Properties predicted by machine learning for real and hypothetical materials (not simulated directly).

Task: estimate the ML-r2SCAN result for the (10-11) surface of Ag4S8Sb3 in No. 166.
Answer: surface formation energy 0.27 J/m²

Task: estimate the ML-r2SCAN with hybrid band edges result for the a-La0.7Ti0.3O1.65/Ge insulator-semiconductor interface (remark: a learned potential made the glass; this method failed a lab check).
Answer: electron tunneling barrier 2.68 eV